Every entry in this file is a machine-learned estimate of what the listed functional would return, not a calculated or measured result. Some random noise has been added.

The ML-predicted HSE06 hybrid DFT prediction for the binding energy (positive if they attract) (between neutral defects) of a Ni_{Sc}-Te_{O} pair in C-type scandium oxide is 3.16 eV.
Note on the vacancy–Pd complex (V$_{Si}$–Pd$_{Si}$) in zincblende SiGe (an ordered alloy): binding energy (positive if they attract) (between neutral defects) with ML-predicted HSE06 hybrid DFT is about 2.2 eV.
Next is a substitutional tellurium atom at the TiGa3/Si(001) interface (remark: an idealized interface), where ML-predicted r2SCAN meta-GGA puts the segregation energy per atom (most stable interface position minus a position inside the semiconductor) at -1.2 eV.
For a Zn–N defect pair (Zn<sub>i</sub>–N<sub>i</sub>) in CuAu-I ordered In<sub>0.5</sub>Ga<sub>0.5</sub>As (ordered alloy phase), we find the ML-predicted HSE06 hybrid DFT complex binding energy (neutral pair from neutral constituents, positive if bound) to be 2.5 eV.
Estimated binding energy E_b (energy released on pairing) for neutral pair from neutral constituents for a pair made of tin at the gallium position and tungsten at the indium position in CuAu-I ordered In0.5Ga0.5As (#115, an ordered alloy) (ML-predicted HSE06 hybrid DFT): 0.2 eV.
Within ML-predicted HSE06 hybrid DFT, the E_bind for neutral defects (isolated defects minus complex) for the Al–Ga complex (Al_Ge–Ga_Ge) in diamond-cubic germanium (Fd3̄m) comes to -0.18 eV.
If ML-predicted HSE06 hybrid DFT is used for one lithium atom adsorbed on the sheet adjacent to a vacancy on the Se sublattice in 1L MoSe2, the resulting pairing energy (isolated neutral defects minus neutral pair, positive if bound) is about 1.7 eV.
The ML-predicted r2SCAN meta-GGA interfacial dopant segregation energy for interstitial iron at the interface that Si(111) forms with Ir2Si (remark: an idealized interface) is -1.78 eV.
Result for the Bi–Ti complex (Bi_O–Ti_i) in ceria (cerium(IV) oxide), ML-predicted HSE06 hybrid DFT level, complex binding energy (positive = bound) for neutral defects: about 1.84 eV.
The ML-predicted HSE06 hybrid DFT prediction for the incremental binding energy (separate cluster and interstitial minus the combined complex, all neutral) of a vacancy decorated with one Zn on adjacent substitutional sites in diamond cubic silicon (Fd$\bar{3}$m) after capturing an extra tungsten atom between lattice sites is about 2.64 eV.
